La3Y9Sn6Pd4Au2 (I-42m); ML-r2SCAN meta-GGA; reflectivity at 633 nm: 49.5 %
RuSn6Rh2 (P-62m); ML-r2SCAN+rVV10; elastic anisotropy index Aᵁ: 0.48